Rough figures, taken from calculations and perturbed at random.

We report the approximate HSE E$_c$ − ε(2+/1+) for C on Ga's site next to In on Ga's site in wurtzite GaN (P63mc) as about 2.65 eV.
Approximate r²SCAN highest solute-jump saddle-point energy E$_{sp}$ for V$_\text{Ni}$-mediated Co$_\text{Ni}$ diffusion in fluorite-type nickel disilicide (Fm-3m, no. 225) (remark: The final single points moved r2SCAN's barrier by +0.30 eV, so it depends on the k-points, or on which electronic state a run finds; In r2SCAN the search met a form with two or more host atoms on other elements' sites, 2.0 eV under the path's top; The r2SCAN search in 96 sites also met a path whose top is at only about 3.0 eV): about 3.8 eV.
The entry for a film of AlN(11-20) [P6$_3$mc] on AlInN$_2$(010) [Pmc2$_1$] [wurtzite (10-10)] records the approximate r2SCAN+rVV10 with HSE06 band edges conduction-band offset (AlN minus AlInN$_2$) as about 2.34 eV.
For V$_\text{Ti}$-mediated W$_\text{Ti}$ diffusion in hcp titanium (P6$_3$/mmc, no. 194), we find the approximate r²SCAN upper-bound migration barrier for 3D percolation to be about 1.02 eV.
If you need the pairing energy ((Mg$_\text{B}$–V$_\text{B}$) (q = -4) from Mg$_\text{B}$ (q = -1) + V$_\text{B}$ (q = -3), positive means attraction) for a nearest-neighbor Mg$_\text{B}$–V$_\text{B}$ pair in zinc-blende boron nitride (remark: Mg_B–v_B(-4) may not be converged; Mg_B–v_B can rearrange into a lower defect; v_B(-3) may not be converged), approximate HSE gives about -1.61 eV.
The approximate r²SCAN functional places the E(impurity at interface) − E(impurity in bulk Ge) for substitutional S on Ge or Si sites at the Si$_{0.5}$Ge$_{0.5}$/Ge(001) interface (1.55×10¹⁴ per cm²) (remark: the alloy is an ordered stand-in) at -0.2 eV.
Turning to a nearest-neighbor Ga$_\text{In}$–Mo$_\text{In}$ pair in c-indium(III) oxide, the approximate HSE pairing energy (neutral defects, positive means attraction) amounts to 0.12 eV.
The table lists the approximate r²SCAN ΔE$_{seg}$ (Al$_{0.25}$Ga$_{0.75}$N bulk → interface) for Al$_{0.25}$Ga$_{0.75}$N on GaN(0001) with F incorporated interstitially at the interface (0.95×10¹⁴ per cm²) as about -0.11 eV.
